Machine-learning estimates, not calculations

Calculations on interstitial Ga diffusion in diamond-cubic Si (net charge 0) with surrogate HSE yield a migration barrier of 1.13 eV. Calculations on Ta on Hf's site next to interstitial Cu in HfO2 [Pca21] with ML-estimated HSE (remark: shallow levels aren't counted) yield a transition level above valence band (-4/-5) of 5.81 eV. Calculations on Cl migration by the interstitial mechanism in Y2O3 [Ia-3] (bixbyite, charge -1) with ML-estimated r²SCAN yield a migration barrier of 1.58 eV. Calculations on Ag migration by the interstitial mechanism in ZrO2 [P21/c] (monoclinic, charge 0) with ML-predicted r²SCAN yield a migration barrier of 2.03 eV. With ML-predicted HSE, we obtain for N on As's site next to P on Ga's site in zinc-blende GaAs [F-43m] a binding energy (positive if they attract) (Fermi level at the conduction band's bottom) of 0.82 eV. Calculations on In-site Zr neighboring In-site K in bixbyite In2O3 [Ia-3, no. 206] with ML-predicted HSE yield a binding energy (positive if they attract) (K_In(-2) + Zr_In(+1) → K_In–Zr_In(-1)) of 0.95 eV. Calculations on As on O's site next to Mn on Al's site in alpha-Al2O3 [R-3c] with ML-HSE yield a binding energy (positive if they attract) (As_O(0) + Mn_Al(0) → As_O–Mn_Al(0)) of 1.57 eV. Calculations on Fe migration by the interstitial mechanism in ZnSe [F-43m] (zinc-blende, charge +1) with ML-predicted r²SCAN yield a migration barrier of 0.37 eV.